ML-r2SCAN gives DyVSi3O8 (C2) a ⟨ħω_LO⟩ of 63.3 meV. ML-r2SCAN predicts that triclinic Be$_{2}$Cu$_{4}$SnPbS$_{8}$ (P1, triclinic) has a ⟨ħω_LO⟩ of 27.5 meV. ML-r2SCAN gives orthorhombic Li$_{2}$MgN$_{2}$H$_{2}$ (Pbcn, orthorhombic) a ⟨ħω_LO⟩ of 69.9 meV. ML-r2SCAN+rVV10 and r2SCAN predicts that RhSeBr (P3m1) has a ⟨ħω_LO⟩ of 22.2 meV. ML-r2SCAN+rVV10 and r2SCAN predicts that monoclinic ZnP$_{2}$O$_{4}$ (P2$_{1}$/c, monoclinic) has a ⟨ħω_LO⟩ of 64.4 meV. ML-r2SCAN+rVV10 and r2SCAN gives triclinic BaLiAlSiSe$_{2}$S (P$\bar{1}$, triclinic) a ⟨ħω_LO⟩ of 26.9 meV. ML-r2SCAN predicts that BiAlO3 (Pnma) has a ⟨ħω_LO⟩ of 61.1 meV. ML-r2SCAN+rVV10 and r2SCAN predicts that Rb2PbSe3 (C2/m) has a ⟨ħω_LO⟩ of 15.6 meV. ML-r2SCAN predicts that Mn4InCuBiPdO16 (P-1) has a ⟨ħω_LO⟩ of 56.8 meV. ML-r2SCAN predicts that hexagonal BaMg$_{3}$O$_{4}$ (P$\bar{6}$2c, hexagonal) has a ⟨ħω_LO⟩ of 55.6 meV. ML-r2SCAN predicts that orthorhombic BaTa(SeO$_{3}$)$_{2}$Br (Cmc2$_{1}$, orthorhombic) has a ⟨ħω_LO⟩ of 43.5 meV. ML-r2SCAN+rVV10 and r2SCAN gives orthorhombic Zn(AsF$_{6}$)$_{2}$ (Imma, orthorhombic) a ⟨ħω_LO⟩ of 43.0 meV. ML-r2SCAN+rVV10 and r2SCAN gives monoclinic MgZn$_{2}$Te$_{3}$ (Cc, monoclinic) a ⟨ħω_LO⟩ of 27.9 meV. ML-r2SCAN gives orthorhombic Al$_{2}$Si$_{7}$C$_{7}$N$_{2}$ (Pmn2$_{1}$, orthorhombic) a ⟨ħω_LO⟩ of 111.3 meV. ML-r2SCAN gives monoclinic Ba2CdWO6 (P21/c, No. 14) a ⟨ħω_LO⟩ of 59.2 meV. ML-r2SCAN predicts that monoclinic K$_{4}$Rb$_{4}$Zr$_{4}$Se$_{3}$O$_{9}$ (P2$_{1}$/c, monoclinic) has a ⟨ħω_LO⟩ of 35.5 meV. ML-r2SCAN predicts that trigonal Cs$_{4}$RbGa$_{12}$CuSb$_{11}$As$_{3}$ (P$\bar{3}$, trigonal) has a ⟨ħω_LO⟩ of 17.2 meV. ML-r2SCAN predicts that LaY2Ag3F12 (P3) has a ⟨ħω_LO⟩ of 42.5 meV. ML-r2SCAN+rVV10 and r2SCAN predicts that Ra2SiTe2Se2 (P21/m) has a ⟨ħω_LO⟩ of 14.7 meV. ML-r2SCAN predicts that orthorhombic La$_{3}$AuO$_{2}$Se$_{3}$ (Pnma, orthorhombic) has a ⟨ħω_LO⟩ of 30.6 meV. ML-r2SCAN gives CdGa2O4 (Fd-3m) a ⟨ħω_LO⟩ of 69.9 meV. ML-r2SCAN gives yavapaiite-type BaSnP$_{2}$O$_{8}$ a ⟨ħω_LO⟩ of 44.0 meV. ML-r2SCAN gives orthorhombic MgInSN (Pca2$_{1}$, orthorhombic) a ⟨ħω_LO⟩ of 58.1 meV. ML-r2SCAN gives SbO(TaO4) (P212121) a ⟨ħω_LO⟩ of 73.5 meV. ML-r2SCAN predicts that NaAlO2 (I-42d) has a ⟨ħω_LO⟩ of 68.1 meV. ML-r2SCAN+rVV10 and r2SCAN gives orthorhombic Cd$_{3}$SeS$_{2}$ (Immm, orthorhombic) a ⟨ħω_LO⟩ of 28.9 meV. ML-r2SCAN gives HgMoO4 (C2/c) a ⟨ħω_LO⟩ of 49.7 meV. ML-r2SCAN gives orthorhombic Rb$_{2}$Mg$_{2}$RuH$_{8}$ (Pbam, orthorhombic) a ⟨ħω_LO⟩ of 50.5 meV. ML-r2SCAN predicts that triclinic TiGe$_{3}$O$_{8}$ (P$\bar{1}$, triclinic) has a ⟨ħω_LO⟩ of 85.3 meV. ML-r2SCAN+rVV10 and r2SCAN gives PtGeSeBr2 (C2/m) a ⟨ħω_LO⟩ of 15.7 meV. ML-r2SCAN predicts that Ca3AlN3 (P63/m) has a ⟨ħω_LO⟩ of 62.3 meV. ML-r2SCAN predicts that HfMoO5 (P41212) has a ⟨ħω_LO⟩ of 65.9 meV.